A machine-learned model estimated all of the following values to approximate the stated functional; they are not calculations or measurements. Some random noise has been added.

We consider the nearest-neighbour configuration of substitutional Br on the O site and an interstitial Fe atom in anatase TiO2, for which the ML-predicted HSE06 binding energy (energy released when two neutral defects form a neutral pair) is -0.7 eV.
The ML-predicted r2SCAN+rVV10 data give the work of adhesion (energy per area to part the interface into relaxed surfaces, leaving the impurity where the energy is lower) for Sc2O3(110) (bixbyite structure) coated with Ba(110), with a sheet density of 1.1e15 Si atoms per cm² at the boundary (remark: this method failed a lab check: a work of adhesion's change between two substrates) as 0.60 J/m².
This section concerns Cl occupying one O site adjacent to a single Cl atom replacing O in La2O3, whose defect binding energy (pair and separate parts all uncharged, positive means bound) in ML-predicted HSE06 is -0.88 eV.
Our ML-predicted r2SCAN estimate of the segregation energy (negative when the best interface site is more stable than a site inside the semiconductor) for a substitutional Te atom at an interface site in the amorphous Al0.5Ca0.5O0.91N0.23/Si3Ge(001) stack (remark: an idealized interface; a learned potential made the glass) is -0.4 eV.
Q: What is the ML-predicted HSE06 neutral-pair binding energy (positive when the pair is more stable than its separate neutral parts) for Sn occupying one La site next to Au substituting for Al in rhombohedral LaAlO3? A: 3.91 eV.
For the separation energy per unit area (after relaxation, impurity kept on the side that minimizes the energy) of W-ended tungsten carbide-type WC(0001) coated with Sr(111), with H at 0.86 monolayer coverage at the boundary (remark: not checked against measurements), ML-predicted r2SCAN yields 1.7 J/m².
For reference, the ML-predicted r2SCAN+rVV10 relaxed work of separation for C40-type TaSi2(11-21) coated with Ag(001), with 1.2e15 atoms/cm² of H at the boundary (remark: this method has passed no lab check, and failed one on pairs that react) is 1.26 J/m².
The short answer is that the ML-predicted HSE06 association energy (energy released on pairing, with all species neutral) for bulk 2H-MoS2 containing a single Re atom replacing Mo and Cu at an interstitial site as nearest neighbours is about 0.83 eV.
Method: ML-predicted r2SCAN; property: segregation energy (minimum dopant energy over interface sites minus its energy within the semiconductor); structure: the In-on-Ge substitution at the Ca5Si3/Ge(111) interface (remark: an idealized interface); value: -0.9 eV.
The ML-predicted r2SCAN dopant segregation energy (best interface site relative to the semiconductor interior, negative if the interface is preferred) for substitutional C at the interface of Si(111) with an overlayer of LaSe (remark: an idealized interface) is -0.9 eV.
The ML-predicted r2SCAN data give the segregation energy per atom (most stable interface position minus a position inside the semiconductor) for a single Mo interstitial at the SiGe(110) face beneath a layer of Sc3Si5 (remark: an idealized interface) as about -2.1 eV.
